Estimates, from a fitted model

Columns: ML-estimated refractive index n; ML-estimated formation enthalpy [eV/atom]
GdPbTaO6 is 2.2 -2.7
Al2BSb3O12 is 1.8 -2.2
SrSiAs2 is 3.2 -0.73
GaRb3Se8 (I-42m, tetragonal) is 2.3 -0.77
MnSbTe2I is 3.8 -0.35
TlBrCl2 is 2.0 -0.74
ordered In0.75Ga1.25O3 is 2.0 -2.1
NbHgO3 is 2.5 -2.1
CuSeO4 is 1.9 -0.8
Sr2MgP2H4O10 is 1.6 -2.5
Hg3LaSb2Br3 is 3.0 -0.9
Er2SiAg12B6O20 is 2.0 -1.8
CuNa2SiO4 is 1.6 -2.2
MgH4Cu5N2O5 is 2.1 -0.78
Pd3CdMg3Br2Cl18 is 2.0 -1.1
Rb2Mn2Se3O12 is 1.7 -1.4
CuNi0.9Mg0.1O2 (R-3m) is 2.6 -1.1
Pb0.2955Mn0.2955Cd0.277Sr0.132F2 (Fm-3m, cubic) is 1.6 -2.8
N2H8PtI6 is 2.3 -0.31
MgSe2O6F2 is 1.6 -1.5
Mg1.07Ga0.97Sc0.97O4 is 1.9 -3.1
PbTl2Cl6 is 2.0 -1.0
TmCsO2 (R-3m, rhombohedral) is 1.9 -3.0
ZnF1.97Ag0.03 is 1.5 -2.6